Machine-learning estimates, not calculations

{"formula": "ZnSe", "case": "gallium–lithium complex (Ga_Zn–Li_i)", "xc": "ML-predicted HSE", "remark": "shallow levels aren't counted", "transition level above valence band (+2/0) [eV]": 1.92}
{"formula": "alpha-Al2O3", "sg": "R-3c", "case": "Mg on Al's site next to W on Al's site", "xc": "ML-HSE", "remark": "shallow levels aren't counted", "transition level above valence band (+1/0) [eV]": 3.86}
{"formula": "Ge", "case": "antimony–cobalt complex (Sb_Ge–Co_i)", "xc": "estimated HSE", "binding energy (positive if they attract) (Sb_Ge(+1) + Co_i(+1) + 2 e⁻ → Sb_Ge–Co_i(0)) [eV]": -0.15}
{"formula": "GaN", "case": "scandium–chromium complex (Sc_Ga–Cr_i)", "xc": "ML-predicted HSE", "binding energy (positive if they attract) (Sc_Ga(0) + Cr_i(0) → Sc_Ga–Cr_i(0)) [eV]": 0.41}
{"formula": "m-ZrO2", "case": "sodium–scandium complex (Na_Zr–Sc_Zr)", "xc": "surrogate HSE", "binding energy (positive if they attract) (Na_Zr(-1) + Sc_Zr(-1) → Na_Zr–Sc_Zr(-2)) [eV]": 0.19}
{"formula": "4H-SiC", "case": "gallium–nitrogen complex (Ga_C–N_i)", "xc": "estimated HSE", "remark": "shallow levels aren't counted", "transition level below conduction band (-1/-2) [eV]": 0.51}
{"formula": "Si", "case": "cobalt in an interstitial position adjacent to vanadium in an interstitial position", "xc": "ML-estimated HSE", "binding energy (positive if they attract) (between neutral defects) [eV]": 0.93}
{"formula": "α-quartz SiO2", "case": "fluorine–oxygen complex (F_O–O_i)", "xc": "ML-HSE", "binding energy (positive if they attract) (F_O(+1) + O_i(-2) → F_O–O_i(-1)) [eV]": 5.5}
{"formula": "h-BN", "case": "fluorine–potassium complex (F_N–K_i)", "xc": "ML-HSE", "remark": "shallow levels aren't counted", "transition level above valence band (0/-1) [eV]": 3.9}
{"formula": "hafnon (HfSiO4)", "case": "gallium–indium complex (Ga_Si–In_Hf)", "xc": "estimated HSE", "remark": "shallow levels aren't counted", "transition level above valence band (-1/-2) [eV]": 1.33}
{"formula": "rhombohedral LaAlO3", "sg": "R-3c", "case": "Sc on La's site next to Si on Al's site", "xc": "ML-estimated HSE", "binding energy (positive if they attract) (Fermi level at the valence band's top) [eV]": -0.07}
{"formula": "rutile GeO2", "sg": "P4_2/mnm", "case": "sodium–vacancy complex (Na_Ge–Va_O)", "xc": "ML-predicted HSE", "remark": "shallow levels aren't counted", "transition level below conduction band (+2/+1) [eV]": 3.5}